Surrogate-model predictions

4H-SiC [P63mc], O_C-Ni_i pair by ML-estimated HSE06 => binding energy when E_F lies at the valence band's top -0.7 eV
monoclinic HfO2, substitutional Mg on the Hf sublattice paired with Se at an O site by ML-predicted HSE06 (remark: shallow levels aren't counted) => E(0/-2) − E_VBM 2.55 eV
wurtzite GaN, Ga_i-Ga_i complex by ML-HSE06 => stabilization energy of the pair in Ga_i(+1) + Ga_i(+1) → Ga_i–Ga_i(+2) 0.58 eV
θ-Al2O3, bromine in place of one oxygen atom next to lithium at an aluminum site by estimated HSE06 => energy released by the reaction Br_O(+2) + Li_Al(+1) → Br_O–Li_Al(+3) 2.97 eV